Estimates from a network trained on simulations for possibly hypothetical materials:

At the ML-r²SCAN+rVV10 level, Sr4ON2 (Cmc21) (evaluated at temperature T = 300 K) shows an isotopically pure lattice thermal conductivity of 2.29 W/(m K). At the ML-r2SCAN level, BiTl5Te4 (C2/m) (evaluated at temperature T = 300 K) shows an isotopically pure lattice thermal conductivity of 0.39 W/(m K). At the ML-r2SCAN level, CdZnSi2P4 (P21/c) shows a mean lattice thermal conductivity with one isotope of each element at 300 K by the Boltzmann equation in r2SCAN of 11.0 W/(m K). At the ML-r2SCAN level, BaRbCsSiTe4 (C2/c) (temperature: 300) shows a mean lattice thermal conductivity with one isotope of each element at 300 K by the Boltzmann equation in r2SCAN of 0.252 W/(m K).